Surrogate-model predictions

Calculations on a single N interstitial next to Ba at a site normally held by Hf in monoclinic HfO2 (P21/c) with surrogate HSE06 yield a binding energy (positive if they attract) (Ba_Hf(-1) + N_i(+2) → Ba_Hf–N_i(+1)) of 1.99 eV. Calculations on diffusing Pt interstitials carrying total charge 0 in zinc-blende GaP with ML-predicted r2SCAN yield a migration barrier of 0.66 eV. With ML-predicted HSE06, we obtain for palladium on the silicon site beside substitutional aluminum on the silicon sublattice in 4H-SiC a binding energy with the Fermi level at mid-gap of -0.37 eV. With surrogate r2SCAN, we obtain for Ag migration by the vacancy mechanism in Ir (Fm-3m) (fcc, on Ir's site, paired with a vacancy of Ir) an activation energy for migration of 2.5 eV. Calculations on the nearest-neighbour pair of Ta substituting for Ga and Be substituting for Ga in wurtzite GaN with ML-estimated HSE06 yield a complex binding energy with E_F at mid-gap of 1.09 eV. With estimated HSE06, we obtain for the Ag_Ga-I_As pair in zinc-blende GaAs (remark: shallow levels aren't counted) a +1/0 ionization level above the VBM of 0.05 eV. Calculations on Lu on Al's site next to P on O's site in corundum (Al2O3) with ML-predicted HSE06 yield a neutral complex dissociation energy of 0.19 eV. With ML-estimated r2SCAN, we obtain for Mo migration by the interstitial mechanism in ZnTe (F-43m) (zinc-blende, charge +3) a migration barrier of 1.39 eV.